# Values estimated by a neural network for possibly hypothetical materials (not simulated directly)

We ran ML-r2SCAN+rVV10 with HSE06 band edges on monolayer GaTe on TaN(110) (remark: this method failed a lab check) and found that its electron barrier height is 0.66 eV. We ran ML-r2SCAN+rVV10 with HSE06 band edges on the Pb(110)/ThS2(001) interface (remark: this method failed a lab check) and found that its electron barrier height is 0.26 eV. When a HgxCd1−xS (x = 0.0625)/AlxGa1−xAs (x = 0.3125) heterostructure (substrate: InP(110)) is calculated with ML-HSE06 with spin–orbit coupling (remark: this method failed a lab check), the CBO (Al0.3125Ga0.6875As − Hg0.0625Cd0.9375S) is 0.40 eV. When a Mo_Pr center in orthorhombic KPrMo2O8 [Pbcn] is calculated with ML-r2SCAN with HSE06 band edges (remark: further charges may be stable; 4f levels left out), the E(0/+) - E_VBM is 3.15 eV. When orthorhombic BaNi2Si2 [Cmcm] is calculated with ML-r²SCAN, the bulk modulus K is 72 GPa. When orthorhombic KRbAg2I4 [I222] is calculated with ML-r2SCAN+rVV10, the me* is 0.40 mₑ. We ran ML-r²SCAN on tetragonal BaZnBi2 [I4/mmm] and found that its E_f is -0.63 eV atom⁻¹. When monoclinic Y8Ca4MnFe3O20 [Pm] is calculated with ML-r2SCAN+U, the bulk modulus K is 138 GPa. When Mg migration by the interstitial mechanism in SrMg6Si2 [P4/mmm] (path: the easiest) is calculated with ML-r2SCAN on a learned potential's paths, the activation energy for migration is 0.16 eV. When a tetragonal Nb2RuB2(201) slab [P4/mbm] is calculated with ML-GGA-PBEsol, the surface energy σ is 3.01 J/m2. When rhombohedral K2Zr3OF12 [R-3m] is calculated with ML-r²SCAN (remark: without LO-TO splitting), the maximum zone-center phonon frequency (no LO-TO splitting) is 667 cm-1. We ran ML-r²SCAN on orthorhombic SiTcMoAsRh [Pnma] (remark: without LO-TO splitting) and found that its maximum zone-center phonon frequency (no LO-TO splitting) is 390 cm-1.